{"compound": "AlGaAs (37.5% Al)–AlGaAs (68.75% Al) heterointerface, pseudomorphic on Zn0.6875Mg0.3125Se(001)", "method": "ML-HSE06+SOC", "remark": "this method failed a lab check", "valence band offset of Al0.375Ga0.625As with respect to Al0.6875Ga0.3125As [eV]": 0.19}
{"compound": "Ca6AlP5", "space_group": "P63/mcm", "system": "Ca on P's site", "method": "ML-DD-RSH-CAM", "remark": "further charges may be stable", "E(+/0) - E_VBM [eV]": 1.28}
{"compound": "RuFr2Br2F4", "space_group": "I4/mmm", "method": "ML-r²SCAN", "average electron effective mass [m₀]": 35}
{"compound": "Pnma Ni3B(011)/P63mc CdS(0001)A", "method": "ML-r²SCAN+rVV10", "remark": "this method failed a lab check", "work of separation [J/m^2]": 2.09}
{"compound": "NiSbP2O8", "space_group": "P21/m", "system": "neutral vacant oxygen site (VO), O-rich growth conditions", "method": "ML-r²SCAN+U", "E_f [eV]": 2.57}
{"compound": "PrSO4Cl", "space_group": "P21/c", "system": "(1 0 0) surface plane, from the bulk band edges", "method": "ML-r²SCAN", "remark": "4f levels left out", "ionization energy [eV]": 8.78}
{"compound": "Sc3CoC4 on AlGaAs2(001)", "method": "ML-r²SCAN", "energy per unit interface area [J/m^2]": -0.16}
{"compound": "Zn2TeSe", "space_group": "R3m", "system": "(01-18) surface plane", "method": "ML-r²SCAN+rVV10", "surface energy γ [J/m^2]": 0.46}
{"compound": "Ra2Ti3O8", "space_group": "Cmm2", "method": "ML-HSE", "static dielectric constant κ": 31.5}
{"compound": "DyTiO3Br", "space_group": "C2", "method": "ML-r²SCAN", "high-frequency relative permittivity": 4.55}
{"compound": "AlGa7As8", "space_group": "F-43m", "system": "silicon substitutional on aluminum (SiAl)", "method": "ML-r²SCAN with HSE06 band edges", "remark": "further charges may be stable", "E(+/0) - E_VBM [eV]": 1.48}
{"compound": "a-Si-Ge-Ca-O-N (cation ratio Si:Ge:Ca = 63:19:18, N/(N+O) = 0.51)", "method": "ML-r²SCAN with HSE06's shift", "remark": "a learned potential made the glass; this method failed a lab check", "predicted Tauc gap [eV]": 4.54}
{"compound": "SnFeF6", "space_group": "P-1", "system": "(1 1 0) surface plane, from the bulk band edges", "method": "ML-HSE", "ionization energy [eV]": 7.38}
{"compound": "Fm-3m CeO2(111) on Pm-3m SrTiO3(100)", "method": "ML-r²SCAN+rVV10 with HSE06 band edges", "valence band offset of CeO2 with respect to SrTiO3 [eV]": -0.39}
{"compound": "Be2Si2Ge3N8", "space_group": "P21", "system": "Ge and Be on each other's sites, charge: 0", "method": "ML-r²SCAN", "energy cost of swapping two nearby atoms [eV]": 1.61}
{"compound": "LiK2As3O9", "space_group": "Pn-3", "system": "K and As on each other's sites, charge: 0", "method": "ML-r²SCAN", "energy cost of swapping two nearby atoms [eV]": 5.34}